According to ML-r2SCAN + spin-orbit coupling, monoclinic Si3Ni4GeS12 (C2/m, No. 12) has a conduction spin splitting coefficient α of 0.0000 eV Å.